Estimated by a model fitted to DFT

| Crystal | Theory | Remark | Work of separation [J/m²] |
|---|---|---|---|
| Nb2AlC (0001)/Y2C (0001) | ML-predicted r2SCAN+rVV10 | - | 3.1 |
| Y2C (0001)/ZrRu (110) | ML-predicted r2SCAN+rVV10 | - | 2.8 |
| Ti4O5 (101)/ε-GaSe (0001) | ML-predicted r2SCAN+rVV10 | this method failed a lab check: work of separation | 1.5 |
| RbLuO2 (10-14)/wurtzite CuI (11-20) | ML-predicted r2SCAN+rVV10 | - | 0.6 |
| Tl (0001)/WB (112) interface | ML-predicted r2SCAN+rVV10 | this method has passed no lab check, and failed one on pairs that react | 1.5 |
| R-3m B13C2(01-15) on P-3m1 Ba3MgNb2O9(01-11) | ML-predicted r2SCAN+rVV10 | this method failed a lab check: work of separation | 2.8 |
| Fe3Si (110)/MgAl2O4 (110) | ML-predicted r2SCAN+rVV10 | this method failed a lab check: work of separation | 1.6 |
| Pm-3n V3Sb(100) on P63/mmc Ta3AlC2(0001) | ML-predicted r2SCAN+rVV10 | - | 4.1 |
| WSi2 (110)/ScPd3 (110) | ML-predicted r2SCAN+rVV10 | - | 3.9 |
| Mo3Ga (100)/NiGe (001) | ML-predicted r2SCAN+rVV10 | - | 3.6 |
| BeO (10-10)/YNiBi (110) | ML-predicted r2SCAN+rVV10 | - | 0.9 |
| TiAlN2 (001) [rock salt (100)]/TaP (001) | ML-predicted r2SCAN+rVV10 | - | 3.3 |
| Ti(0001) on ZrO2(001) (baddeleyite structure) | ML-predicted r2SCAN+rVV10 | this method failed a lab check: a work of adhesion's change between two substrates | 3.1 |
| LuRh2 (110)/GdAlO3 (001) | ML-predicted r2SCAN+rVV10 | this method failed a lab check: work of separation | 2.2 |
| Ta (110)/CoPt (001) | ML-predicted r2SCAN+rVV10 | - | 6 |
| MoSi2 (101)/SrUO4 (01-12) | ML-predicted r2SCAN+rVV10 | this method failed a lab check: work of separation | 1.7 |